Machine-learning estimates, not calculations

Task: estimate the ML-HSE06 result for the nearest-neighbour configuration of Si occupying one Al site and Nb substituting for Al in α-Al2O3 (remark: shallow levels aren't counted).
Answer: position of the +2/+1 level above the VBM 4.59 eV

Task: estimate the estimated HSE06 result for the Mo_C-V_Si pair in 4H-SiC.
Answer: binding energy of the -2 complex 5.76 eV

Q: What does ML-estimated HSE06 give for substitutional Au on the Si site and Au at a site normally held by Si on neighbouring sites in Si-I?
A: The binding energy, neutral complex from neutral partners is 1.57 eV.

Q: What does surrogate r2SCAN give for interstitially diffusing La with charge +3 in ZnS (space group F-43m) (zinc-blende)?
A: The energy barrier for diffusion (excluding formation) is 1.38 eV.

Q: What does ML-estimated r2SCAN give for migration of interstitial phosphorus in MgO (space group Fm-3m) (rock-salt, charge +1)?
A: The hopping barrier for long-range diffusion is 1.31 eV.

Q: What does ML-HSE06 give for the Ni_Al-N_i pair in wurtzite AlN?
A: The binding energy of the complex formed via Ni_Al(-2) + N_i(-1) → Ni_Al–N_i(-3) is -0.06 eV.

Q: What does ML-predicted r2SCAN give for Re_Ga–V_Ga pair carrying total charge -4 in wurtzite GaN?
A: The migration barrier is 2.28 eV.

Q: What does surrogate HSE06 give for a nearest-neighbor pair of a Mg_Sn substitution and substitutional hafnium on the tin sublattice in rutile SnO2?
A: The complex binding energy, Hf_Sn(0) + Mg_Sn(0) → Hf_Sn–Mg_Sn(0) is 0.53 eV.

Q: What does ML-estimated r2SCAN give for the Zn_Zr-V_Zr pair [-6] in ZrO2 (monoclinic)?
A: The migration barrier is 2.19 eV.

Task: estimate the ML-HSE06 result for one Sn atom in place of a host Hf atom adjacent to the Lu_Hf substitutional defect in HfO2 (space group Pca21).
Answer: binding energy (Fermi level at mid-gap) 0.06 eV

Task: estimate the ML-predicted HSE06 result for the Be_Ge-Sb_Ge complex in α-Ge.
Answer: binding energy (attraction positive) for Be_Ge(-2) + Sb_Ge(+1) → Be_Ge–Sb_Ge(-1) 0.76 eV

Q: What does ML-predicted HSE06 give for the Se-on-O substitution in the first coordination shell of one N atom in an interstitial position in HfZrO4 (space group Pc) (an ordered alloy) (remark: shallow levels aren't counted)?
A: The ε(+1/-1) above the valence band maximum is 2.72 eV.

Task: estimate the estimated HSE06 result for the As-on-In substitution adjacent to the Cl interstitial in zinc-blende InP.
Answer: charge-neutral pair binding energy 1.02 eV

Q: What does surrogate HSE06 give for a nearest-neighbor pair of tungsten substituting for silicon and substitutional fluorine on the oxygen sublattice in sinoite (Si2N2O) (remark: shallow levels aren't counted)?
A: The E(+2/+1) − E_VBM is 1.51 eV.

Task: estimate the ML-predicted HSE06 result for one Al atom in place of a host Si atom immediately neighbouring the Te_O substitutional defect in hafnon, HfSiO4.
Answer: binding energy (positive if they attract) (Al_Si(-1) + Te_O(+4) → Al_Si–Te_O(+3)) 2.92 eV

Task: estimate the ML-estimated HSE06 result for Ta in place of one Y atom paired with a Zr atom occupying an Y site in cubic Y2O3 (space group Ia-3).
Answer: equilibrium binding energy at mid-gap -0.25 eV

Q: What does surrogate HSE06 give for the interstitial W atom in charge state +2 in Cu2O (cuprite)?
A: The rate-limiting migration barrier is 1.15 eV.

Q: What does surrogate HSE06 give for substitutional Ag on the Ge sublattice next to Ga at a Ge site in rutile GeO2 (space group P42/mnm)?
A: The binding energy (positive if they attract) (Ag_Ge(-1) + Ga_Ge(-1) → Ag_Ge–Ga_Ge(-2)) is -0.13 eV.

Q: What does ML-HSE06 give for Re on Ga's site next to interstitial N in zinc-blende GaAs?
A: The binding energy (positive if they attract) (between neutral defects) is 0.98 eV.

Q: What does ML-predicted HSE06 give for a single Fe atom replacing Zn and Be occupying one Zn site side by side in wurtzite ZnO?
A: The pair binding energy at total charge +1 is 0.1 eV.

Task: estimate the ML-estimated HSE06 result for W on B's site next to interstitial Cu in cubic BN (remark: shallow levels aren't counted).
Answer: transition level above valence band (+2/+1) 3.22 eV

Task: estimate the ML-predicted HSE06 result for Ba on In's site next to Sc on In's site in InGaZnO4 (space group P2/m) (an ordered alloy) (remark: shallow levels aren't counted).
Answer: E(+1/0) − E_VBM 0.5 eV

Q: What does ML-estimated HSE06 give for the nearest-neighbour configuration of a single Zr atom replacing Sr and Al occupying one Ti site in tetragonal SrTiO3 (space group I4/mcm)?
A: The binding energy of the pair in charge state 0 is 0.02 eV.

Q: What does ML-HSE06 give for substitutional sulfur on the oxygen sublattice beside a Cl_O substitution in C-type Sc2O3?
A: The binding energy (positive if they attract) (Cl_O(+1) + S_O(+4) → Cl_O–S_O(+5)) is -0.25 eV.